Estimates, from a fitted model

# ML-estimated highest Γ-point phonon frequency [cm⁻¹]
ReH<sub>4</sub>PO<sub>4</sub>, 2934
CsCa4B2H6N7, 3576
Br2Se, 274
Tm<sub>3</sub>ZrPb (Pm-3m, cubic), 184
BaOsN<sub>2</sub>, 801
K<sub>2</sub>C<sub>2</sub>S<sub>4</sub>, 1257
BaSr(OH)<sub>4</sub>·H<sub>2</sub>O, 3797
K3Sb2Br9, 213